A fitted model's guesses for possibly hypothetical materials (not simulated directly).

Formula, Symmetry, Case, Theory, Remark, Result
Li4TaNb3O12, R3, "nitrogen-on-oxygen substitution (N_O), in the growth that favours it most", ML-r2SCAN with HSE06 band edges, further charges may be stable, formation energy in the 0 charge state with the Fermi level at the valence band maximum 2.85 eV
Cd2LaAsO6, Fm-3m, at 300 K, ML-DFT-r2SCAN, -, lattice component of thermal conductivity (κ_l) 3.04 W m⁻¹ K⁻¹
K2SiO3, P2_1/m, -, ML-DFT-r2SCAN, -, highest infrared-active longitudinal optical mode frequency 1090 1/cm
SrLa(AsO3)2, R-3, -, ML-DFT-r2SCAN, -, elastic constant C12 56 GPa
RbGdO(PO4), P4/n, -, ML-r2SCAN+U, -, magnetisation μ_0M 0.241 T
LaCd4Ir, Pmma, -, ML-DFT-r2SCAN, -, reflectivity at the dip wavelength 46.8 %
Lu3FeO6, Cmc2_1, -, ML-r2SCAN+U, -, longitudinal speed of sound 5.33 km s⁻¹
SrLa14Sn8Ge7, P-3m1, -, ML-r2SCAN+rVV10, -, imaginary dielectric function ε_2 (interband only) at 0.5 eV 31.2
CuAu(101) on a ZrN(001) substrate, -, -, ML-r2SCAN+rVV10, -, interfacial distance 2.55 angstrom
SrMg3Al8, P3m1, -, ML-DFT-r2SCAN, -, spectral extent of optical hyperbolicity 0.000 eV
In(SeH)Se, Pm, -, ML-r2SCAN+rVV10 shifted to the HSE06 gap, -, ideal solar conversion efficiency of a 0.5 micron thick PV cell without phonon-assisted absorption 17.3 %
Sr3ZnO4, R-3c, -, ML-r2SCAN+rVV10, -, volumetric mass density 5.15 g/cm3
MgCoCl4, C222_1, -, ML-r2SCAN+U+rVV10 shifted to the HSE06 gap, -, Δn (long-wavelength limit) 0.028
Zr3Au4Ge4, Pm, -, ML-DFT-r2SCAN, -, quasi-static Q_LSPR (−ε_1/ε_2) at 633 nm 0.00
RbCe2Br6, P-31m, -, ML-r2SCAN+U, -, cell volume per atom 42.7 Å³/atom
Ti2Mn2CuRhAs2, P-4m2, -, ML-DFT-r2SCAN, -, bulk modulus (K) 127 GPa